{"compound": "La-Pd-Cu compound La2Pd3Cu", "space_group": "Pmm2, #25", "system": "(120)-oriented surface", "method": "ML-RPBE", "N adsorption energy (RPBE) [eV]": -0.26}
{"compound": "Hf6Sn2B", "space_group": "P-62m", "system": "(10-10) surface", "method": "ML-RPBE", "ΔE_ads(CO) at the RPBE level [eV]": -2.60}